Estimates, from a fitted model

As for Mg2Ge0.31Si0.69, its ML-estimated electron work function is 4.3 eV.